Note: every value here is a machine-learned estimate of the named method's result; none was calculated or measured. Some random noise has been added.

ML-estimated r2SCAN+rVV10 | CuZn(110) bonded to N-terminated tungsten carbide-type TaN(0001) with a sheet density of 4.0e14 hydrogen atoms per cm² in between (remark: this method has passed no lab check, and failed one on pairs that react) | interfacial work of separation | about 1.7 J/m²
For an interstitial Ti atom adjacent to a substitutional B dopant (Ti_{i}–B_{Si}) in diamond cubic Si (Fd-3m, no. 227), the pairing energy (neutral pair from neutral constituents, isolated defects minus complex) at the ML-estimated DFT-HSE06 level of theory is 1.69 eV.
The value we adopt for the ML-estimated DFT-r2SCAN segregation energy per atom (most stable interface position minus a position inside the semiconductor) of the B_Si substitutional defect in the interfacial region of LaSi2/SiGe(110) (remark: an idealized interface) is -0.3 eV.
For interstitial molybdenum held at a single Ga2V defect in diamond-cubic Ge (Fd-3m) (remark: all defects neutral), the interstitial-to-cluster binding energy at the ML-estimated DFT-HSE06 level of theory is about 2.7 eV.
In the case of Br on Se's site next to interstitial Ru in zinc-blende ZnSe (F-43m), the binding energy (positive if they attract) (between neutral defects) from ML-estimated DFT-HSE06 is 0.5 eV.
System: As on O's site next to Cd on Sc's site in cubic Sc2O3 (Ia-3); functional: ML-estimated DFT-HSE06; binding energy (neutral pair from neutral constituents, energy cost of separating the pair): 1.8 eV.
The ML-estimated DFT-r2SCAN best-site segregation energy (interface minus semiconductor interior) for the C_i defect where VPt2 (relaxed from COD 1538092) meets Si(110) (remark: an idealized interface) is about -2.53 eV.
Question: For a film of Cu(111) on N-terminated tungsten carbide-type TaN(10-12) with 11.7 carbon atoms per square nanometre at the interface (remark: not checked against measurements), what is the relaxed work of separation (impurity left on the energetically preferred surface) in ML-estimated DFT-r2SCAN? Answer: 2.2 J/m².
For the interstitial trapping energy for diamond cubic Si (#227) containing the Fe_i defect attached to the dopant-decorated vacancy P4V (remark: all defects neutral), the ML-estimated DFT-HSE06 value is 2.8 eV.
ML-estimated DFT-r2SCAN | an extra tungsten atom between lattice sites placed at the WSi2 (MoSi2 type)-on-Si(001) interface (remark: an idealized interface) | segregation energy (negative when the best interface site is more stable than a site inside the semiconductor) | -2.79 eV
Property: trap binding energy (last interstitial only, all species neutral, positive if trapped); system: the aluminum interstitial added to the vacancy-centred InV cluster in diamond cubic Si (Fd-3m); ML-estimated DFT-HSE06 value: 3.8 eV.
